Q: What does ML-r²SCAN+U and HSE06 give for monoclinic TiBaSi2O6 [C2]?
A: The sub-bandgap reflectance is 0.08.

Q: What does ML-r²SCAN+U give for BiCoSO6 [P-31c]?
A: The sub-bandgap reflectance is 0.16.

Q: What does ML-r²SCAN and HSE06 give for AcY3O6 [C2]?
A: The sub-bandgap reflectance is 0.10.

Task: estimate the ML-HSE06 hybrid DFT result for monoclinic In2AsO2F4 [Cc].
Answer: sub-bandgap reflectance 0.09